Properties predicted by machine learning for materials that may not exist (not first-principles results):

According to ML-r²SCAN+rVV10, Ca10Al4Ga6Te25 (space group P-1) has a vibrational free energy F_vib at T = 50 K of 23 meV atom⁻¹.

At the ML-DFT (r2SCAN) level, monoclinic SnBa2B2S6 (space group C2/m) shows a vibrational free energy F_vib at T = 50 K of 46 meV atom⁻¹.

According to ML-r²SCAN+rVV10, ZnGa2Se4 (space group P-42m) has a vibrational free energy F_vib at T = 50 K of 29 meV atom⁻¹.

According to ML-DFT (r2SCAN), MnGa2AlTe6 (space group C2/c) has a vibrational free energy F_vib at T = 50 K of 22 meV atom⁻¹.

At the ML-r²SCAN+rVV10 level, rhombohedral Al2MgTe4 (space group R-3m) shows a vibrational free energy F_vib at T = 50 K of 29 meV atom⁻¹.

According to ML-DFT (r2SCAN), monoclinic ordered K0.5Li0.5NH2SO3 (space group P2_1/m) has a vibrational free energy F_vib at T = 50 K of 149 meV atom⁻¹.

At the ML-DFT (r2SCAN) level, BaZnSc2O5 (space group C2) shows a vibrational free energy F_vib at T = 50 K of 58 meV atom⁻¹.

At the ML-DFT (r2SCAN) level, hexagonal TaRhBa2S6 (space group P6_3/mmc) shows a vibrational free energy F_vib at T = 50 K of 34 meV atom⁻¹.